Calculated results with some random noise added

Compound & Symmetry & Case & Method & Remark & Result \\
\hline
α-Al2O3 & - & Zn interstitial in the +2 charge state & approximate r2SCAN & - & kinetic barrier to long-range diffusion (in all three dimensions) 2.24 eV \\
quartz-type GeO2 & - & Ni atom at an interstitial site in the +2 charge state, unpaired electrons: 2 & approximate HSE06 & - & migration barrier (along [0 0 1]) 0.1 eV \\
SiC & F-43m & H on interstitial sites, q = -1, 3C & approximate r2SCAN & The final single points moved r2SCAN's barrier by -0.21 eV, so it depends on the k-points, or on which electronic state a run finds; At the lowest form or the saddle a carrier is only weakly bound, and spreads over much of the supercell & rate-limiting migration barrier (in all three dimensions) 1.31 eV \\